# Values estimated by a neural network for possibly hypothetical materials (not first-principles results)

formula; theory; interfacial energy γ [J m⁻²]
Pt2Si on BAs(110); ML-r2SCAN; 1.30
ErAu/Si(111), with Sb segregated at the interface; ML-r2SCAN; 0.34
PtBi2/AlGaN2(0001); ML-r2SCAN; 1.74
Ag3In/AlGaSb2(001); ML-r2SCAN; 0.54
VN/CdSe(10-10); ML-r2SCAN; 0.62
Si3Sn on Si(111), with segregated Se; ML-r2SCAN; 0.43
Yb3Ge5/CdZnTe2(001); ML-r2SCAN; -0.01
Zr/InP(100); ML-r2SCAN; -2.19
YSi/In2AsP(110); ML-r2SCAN; -0.49
PtIn2 on ZnSe(001); ML-r2SCAN; 0.85
VP4 on diamond(001); ML-r2SCAN; 3.77
ZrB12/AlAs(001); ML-r2SCAN; 1.62
Ta2Se/Si(110), with Au segregated at the interface; ML-r2SCAN; 0.40
ErZn12/SiGe(110); ML-r2SCAN; 0.85
Lu3Si5/β-Ga2O3(-201); ML-r2SCAN; -4.18
ScSe on diamond(110); ML-r2SCAN; 3.53
NbCrN on CdSe(10-10); ML-r2SCAN; 0.06
YAg/BeTe(001); ML-r2SCAN; -0.81
ZrGe2/InGaP2(001); ML-r2SCAN; -0.10
Re3B/InAlP2(110); ML-r2SCAN; 1.67
Ta5Si3/AlGaN2(10-10); ML-r2SCAN; 2.07
TaB/GaN(0001); ML-r2SCAN; 1.69
ScB2/InGaAs2(110); ML-r2SCAN; 1.00
TiPt8/Si(100), with Be segregated at the interface; ML-r2SCAN; -1.35